Machine-learning estimates, not calculations

| formula | system | method | binding energy Eb ((F_N-Fe_i)⁻¹ formed from F_N⁻¹ + Fe_i⁰, energy cost of separating the pair) [eV] |
|---|---|---|---|
| sinoite (disilicon dinitride oxide) | defect pair of a fluorine substitutional on nitrogen and interstitial iron | estimated DFT-HSE06 | 1.95 |